LaY5Rh6 in Immm
functional: ML-DFT (r2SCAN)
electronic density of states N(E_F) with SO coupling: 0.471 per eV per atom

Cu6Pd2Sn in C2/m
functional: ML-DFT (r2SCAN)
electronic density of states N(E_F) with SO coupling: 0.325 per eV per atom